compound	space group	functional	remark	result
NbGe2(0001)/InGa3N4(010) [wurtzite (11-20)] stack	-	ML-r²SCAN+rVV10 with HSE06 band edges	this method failed a lab check	n-SBH 0.29 eV
NaNbO3/KTaxNb1−xO3 (x = 0.25) heterojunction grown on K0.5Ag0.5SbO3(001)	-	an ML model of a dielectric-dependent hybrid + SOC	this method failed a lab check	ΔEv (NaNbO3 relative to KTa0.25Nb0.75O3) 0.03 eV
WSeS	P31m	ML-DFT (r2SCAN)	-	electronic dielectric constant 11.4
crystalline Zr3TaN4/ZrO2	-	ML-DFT (r2SCAN)	a learned potential made the glass	W_sep (unrelaxed) 1.98 J m-2
orthorhombic Cs2SrF4	Cmce, no. 64	ML-r²SCAN+rVV10	-	ΔEf -3.47 eV atom⁻¹
monoclinic PmTaBr8(100) surface	P21/c, no. 14	ML-r²SCAN+rVV10	-	γ_surf 0.12 J m-2
amorphous Bi54P46 oxide	-	ML-r²SCAN+rVV10	a learned potential made the glass	elastic modulus 49.3 GPa
bilayer CuBiTi2Se6	-	ML-r²SCAN+rVV10	this method failed a lab check	work of separation 0.330 J m-2
amorphous gallium hafnium indium tin oxide (Ga0.31Hf0.31In0.26Sn0.12O1.715)	-	ML-r²SCAN+rVV10	a learned potential made the glass	formation energy -2.48 eV atom⁻¹
amorphous Hf51Zr49 oxynitride with 8% N	-	ML-DFT (r2SCAN)	a learned potential made the glass	static relative permittivity εr 22.6
trigonal LiK3Mn2Cl9	P-3m1, no. 164	ML-r²SCAN+U	-	ΔEf -1.86 eV atom⁻¹
triclinic Al7Zn4GaSe4S12	P-1, no. 2	ML-DFT (r2SCAN)	-	electron effective mass m* 0.37 mₑ